Properties predicted by machine learning (not first-principles results):

## 2L-Cr2AsSe2
ML-r²SCAN+rVV10 results
remark: this method failed a lab check
interlayer separation energy: 0.399 J m-2

## 2L-LuSBr
ML-r²SCAN+rVV10 results
remark: this method failed a lab check
interlayer separation energy: 0.220 J m-2

## 2L-Co(OH)2
ML-r²SCAN+rVV10 results
remark: this method failed a lab check
interlayer separation energy: 0.621 J m-2

## bilayer EuB4N2H4Cl2
ML-r²SCAN+rVV10 results
remark: this method failed a lab check
interlayer separation energy: 0.331 J m-2

## 2L-Bi3Se4
ML-r²SCAN+rVV10 results
remark: this method failed a lab check
interlayer separation energy: 0.315 J m-2

## 2L-MnSb2Se4
ML-r²SCAN+rVV10 results
remark: this method failed a lab check
interlayer separation energy: 0.307 J m-2

## 2L-LaCl3
ML-r²SCAN+rVV10 results
remark: this method failed a lab check
interlayer separation energy: 0.312 J m-2

## 2L-Cr2Te3
ML-r²SCAN+rVV10 results
remark: this method failed a lab check
interlayer separation energy: 0.368 J m-2

## 2L-SrCl2
ML-r²SCAN+rVV10 results
remark: this method failed a lab check
interlayer separation energy: 0.266 J m-2

## 2L-TcTe2
ML-r²SCAN+rVV10 results
remark: this method failed a lab check
interlayer separation energy: 0.329 J m-2

## 2L-ScS
ML-r²SCAN+rVV10 results
remark: this method failed a lab check
interlayer separation energy: 0.391 J m-2

## 2L-VBr2
ML-r²SCAN+rVV10 results
remark: this method failed a lab check
interlayer separation energy: 0.205 J m-2

## bilayer NbRuTe4
ML-r²SCAN+rVV10 results
remark: this method failed a lab check
interlayer separation energy: 0.372 J m-2

## bilayer ZrTe3
ML-r²SCAN+rVV10 results
remark: this method failed a lab check
interlayer separation energy: 0.376 J m-2

## bilayer GaGeS
ML-r²SCAN+rVV10 results
remark: this method failed a lab check
interlayer separation energy: 0.253 J m-2

## bilayer CoTe
ML-r²SCAN+rVV10 results
remark: this method failed a lab check
interlayer separation energy: 0.368 J m-2